At the ML-r2SCAN level, amorphous strontium tantalum silicon aluminum oxynitride (Ta/(Sr+Ta+Si+Al) = 0.31, Si/(Sr+Ta+Si+Al) = 0.25, Al/(Sr+Ta+Si+Al) = 0.12, N/(N+O) = 0.23) (remark: a learned potential made the glass) shows an estimated electronic gap counting tail states of 3.1 eV.

At the ML-r2SCAN+D3 level, amorphous Ge0.19Sb0.18Te0.56S0.07 (remark: a learned potential made the glass) shows an estimated electronic band gap ignoring tail states of 1.0 eV.

According to ML-r2SCAN+D3, amorphous Ga0.1Ge0.28Si0.07Se0.38S0.17 (remark: a learned potential made the glass) has an estimated electronic band gap ignoring tail states of 1.8 eV.

According to ML-HSE06, amorphous Si0.65Al0.23La0.12O1.825 (remark: a learned potential made the glass) has an estimated electronic gap counting tail states of 5.7 eV.

According to ML-r2SCAN, amorphous Ti0.6Si0.3Al0.1O1.95 (remark: a learned potential made the glass) has an estimated electronic gap counting tail states of 3.0 eV.

According to ML-HSE06, amorphous Si55La40Y5 oxynitride with 27% N (remark: a learned potential made the glass) has an estimated electronic gap counting tail states of 4.4 eV.

According to ML-HSE06, amorphous Ge0.12Sb0.18S0.7 (remark: a learned potential made the glass) has an estimated electronic band gap ignoring tail states of 2.5 eV.

According to ML-HSE06, amorphous Ge0.76Si0.24 (remark: a learned potential made the glass) has an estimated electronic band gap ignoring tail states of 1.7 eV.

At the ML-r2SCAN level, amorphous Y0.41Si0.39Mg0.2O1.595 (remark: a learned potential made the glass) shows an estimated electronic gap counting tail states of 4.5 eV.

According to ML-r2SCAN, amorphous Si0.79Y0.15Sr0.06O1.87 (remark: a learned potential made the glass) has an estimated electronic gap counting tail states of 4.7 eV.

According to ML-r2SCAN, amorphous silicon tantalum aluminum oxynitride (Ta/(Si+Ta+Al) = 0.33, Al/(Si+Ta+Al) = 0.09, N/(N+O) = 0.35) (remark: a learned potential made the glass) has an estimated electronic gap counting tail states of 2.5 eV.

According to ML-r2SCAN+D3, amorphous As–Sb (40 at.% As and 60 at.% Sb) (remark: a learned potential made the glass) has an estimated electronic band gap ignoring tail states of 1.1 eV.